Surrogate-model predictions

estimated HSE06 gives boron in place of one aluminum atom paired with substitutional carbon on the oxygen sublattice in α-Al2O3 (remark: shallow levels aren't counted) a ε(+3/+2) above the valence band maximum of 2.42 eV.
estimated HSE06 gives I on O's site next to In on Zr's site in monoclinic ZrO2 in P21/c (remark: shallow levels aren't counted) a +2/0 thermodynamic level (from VBM) of 0.99 eV.
surrogate HSE06 predicts that the P_O substitutional defect directly beside an extra H atom between lattice sites in cubic Y2O3 in Ia-3 (remark: shallow levels aren't counted) has a +2/0 thermodynamic level (from VBM) of 2.22 eV.
ML-estimated HSE06 predicts that Cd on Zr's site next to Ti on Hf's site in Hf0.5Zr0.5O2 in hafnia's polar orthorhombic form, with Hf and Zr in alternate (001) planes (remark: shallow levels aren't counted) has a transition level above valence band (-1/-2) of 1.19 eV.